## amorphous Ca0.7Si0.3O1.3/SiGe3 insulator-semiconductor interface
ML-r2SCAN with hybrid band edges results
remark: a learned potential made the glass; this method failed a lab check
electron barrier: 2.55 eV

## amorphous Ti2Ta2O9/GaN insulator-semiconductor interface
ML-r2SCAN with hybrid band edges results
remark: a learned potential made the glass; this method failed a lab check
electron barrier: 0.92 eV

## amorphous Y0.6Ge0.4O1.24N0.31/ML MoTe2 insulator-semiconductor interface
ML-r2SCAN with hybrid band edges results
remark: a learned potential made the glass; this method failed a lab check
electron barrier: 1.81 eV

## amorphous SiMgO3 on GaN
ML-r2SCAN with hybrid band edges results
remark: a learned potential made the glass; this method failed a lab check
electron barrier: 3.01 eV

## amorphous GaO0.91N0.39/ML WSe2 insulator-semiconductor interface
ML-r2SCAN with hybrid band edges results
remark: a learned potential made the glass; this method failed a lab check
electron barrier: -0.61 eV

## amorphous Ga0.6Ti0.4O1.46N0.16/GaN insulator-semiconductor interface
ML-r2SCAN with hybrid band edges results
remark: a learned potential made the glass; this method failed a lab check
electron barrier: 1.03 eV

## amorphous Nd0.6Y0.4O1.29N0.14 on 4H-SiC
ML-r2SCAN with hybrid band edges results
remark: a learned potential made the glass; this method failed a lab check; 4f levels left out
electron barrier: -0.13 eV

## amorphous Al0.9Ba0.1O1.45/4H-SiC insulator-semiconductor interface
ML-r2SCAN with hybrid band edges results
remark: a learned potential made the glass; this method failed a lab check
electron barrier: 0.97 eV

## amorphous Ta0.7Sm0.3O2.2/GaN insulator-semiconductor interface
ML-r2SCAN with hybrid band edges results
remark: a learned potential made the glass; this method failed a lab check; 4f levels left out
electron barrier: 1.53 eV

## amorphous La0.7Ba0.3O1.35/4H-SiC insulator-semiconductor interface
ML-r2SCAN with hybrid band edges results
remark: a learned potential made the glass; this method failed a lab check
electron barrier: -0.20 eV

## amorphous Al0.9Zn0.1O1.45 on AlGaAs2
ML-r2SCAN with hybrid band edges results
remark: a learned potential made the glass; this method failed a lab check
electron barrier: 1.04 eV

## amorphous Sc0.7Er0.3O1.5/Si insulator-semiconductor interface
ML-r2SCAN with hybrid band edges results
remark: a learned potential made the glass; this method failed a lab check; 4f levels left out
electron barrier: 1.65 eV